Q: What does ML-DFT (r2SCAN) give for W2B/InAs(100)?
A: The specific interface energy γi is 1.90 J/m2.